ML-r²SCAN predicts that Ca3Be6(B3O10)(BO3)2F [P63/m] has an electron mass (along c) of 0.97 m_e.
ML-r²SCAN+rVV10 predicts that Rb4BaP2S8 [Ibam] has an electron mass (along c) of 1.33 m_e.
ML-r²SCAN predicts that Zn4MnTe5 [P3m1] has an electron mass (along c) of 3.8 m_e.
ML-r²SCAN predicts that BaPbGeO4 [P212121] has an electron mass (along c) of 2.47 m_e.